To the reader: each result here is what a machine-learned model estimates the named functional would give, not a calculation or measurement. Some random noise has been added.

What does ML-predicted r2SCAN give for the film-substrate work of separation (including relaxation, with the impurity remaining on the surface where it is more stable) of LiF(001) (rock salt structure) covered first with C at a coverage of 0.92 ML and then with Al(111) (remark: not checked against measurements)? 0.2 J/m².
The ML-predicted r2SCAN functional places the segregation energy per dopant atom for an extra Cr atom between lattice sites at the plane of contact between ErGa3 and Ge(001) (remark: an idealized interface) at about -2.51 eV.
For Pb(001)/TiO2-ended cubic perovskite-type SrTiO3(001) with 5.8e14 N atoms per square centimetre between film and substrate (remark: this method failed a lab check: a work of adhesion's change between two substrates), the relaxed work of separation (cost per unit area of detaching the film, with the impurity on the more favourable face) at the ML-predicted r2SCAN+rVV10 level of theory is 0.4 J/m2.
For reference, the ML-predicted r2SCAN segregation energy (negative when the best interface site is more stable than a site inside the semiconductor) for an interstitial B atom at the interface of SiGe(001) with an overlayer of Mo2C (ζ-Fe2N type) (remark: an idealized interface) is about -3.1 eV.
ML-predicted r2SCAN predicts the segregation energy (energy change on moving the dopant from inside the semiconductor to its most stable interface site) for Sn at a site normally held by Si at the buried interface of Rh2Ge-covered Si(001) (remark: an idealized interface) to be -0.7 eV.
The ML-predicted HSE06 data give the interstitial trapping energy for a vacant site bordered by three Ge in substitutional positions in silicon with the C_i defect attached (remark: all defects neutral) as 5.5 eV.
Question: For Cd substituting for Si with the Zr-on-Si substitution as its nearest neighbour in silicon, what is the neutral binding energy (referenced to the two isolated neutral defects, positive if pairing is favoured) in ML-predicted HSE06? Answer: 1.3 eV.
Density functional theory with ML-predicted r2SCAN puts the relaxed film-substrate work of separation for the interface between Bi(0001) and YB6(111) (calcium hexaboride structure) containing 2.6e14 atoms/cm² of S (remark: not checked against measurements) at 0.15 J/m².
The ML-predicted HSE06 prediction for the pairing energy (isolated neutral defects minus neutral pair, positive if bound) of the 1NN complex of Pd at an interstitial site with vanadium at an interstitial site in zinc-blende GaSb is about 1.06 eV.
The pair binding strength (energy by which the neutral pair lies below its separate neutral constituents) for the nearest-neighbour pair of Hf at a site normally held by La and Na at an interstitial site in LaAlO3 (R-3c), according to ML-predicted HSE06, is 2.56 eV.
Going by ML-predicted HSE06, the binding energy (drop in energy from two distant neutral defects to one neutral pair) for substitutional Bi on the Se site adjacent to interstitial Cu in zinc-blende ZnSe should be 2.11 eV.
Our ML-predicted HSE06 estimate of the neutral-pair binding energy (positive when the pair is more stable than its separate neutral parts) for the La monovacancy and C at a site normally held by O side by side in La2O3 is about 2.7 eV.
For interstitial Fe immediately neighbouring a single Ba atom replacing Mo in MoS2 (P63/mmc), the neutral-pair binding energy (positive when the pair is more stable than its separate neutral parts) at the ML-predicted HSE06 level of theory is 2.02 eV.
We report the ML-predicted HSE06 binding energy (drop in energy from two distant neutral defects to one neutral pair) for a single La atom replacing Si and an interstitial Cr atom on neighbouring sites in SiGe, ordered as zinc blende (the real alloy is random) as 2.1 eV.
Using ML-predicted r2SCAN, we find that the energy of segregation (dopant at the optimal interface site minus dopant in the semiconductor) for interstitial Mn located at the Si(110)/Mo (bcc) boundary (remark: an idealized interface) is -2.4 eV.
Applied to the interface between Au(111) and B-ended rhenium diboride-type ReB2(0001) containing H at an areal density of 2.0 nm^-2 (remark: not checked against measurements), ML-predicted r2SCAN gives the film-substrate work of separation (including relaxation, with the impurity remaining on the surface where it is more stable) as 0.7 J/m².
The ML-predicted r2SCAN functional places the segregation energy (minimum dopant energy over interface sites minus its energy within the semiconductor) for one Ti atom in an interstitial position at the interface of Si(110) with an overlayer of V3Ge (remark: an idealized interface) at -2.3 eV.
This section concerns substitutional Zn on the Ge site at the interface of Ge(001) with an overlayer of NiSi (MnP type) (remark: an idealized interface), whose interface segregation energy (referenced to the dopant inside the semiconductor, negative if the best interface site attracts it) in ML-predicted r2SCAN is -1.1 eV.
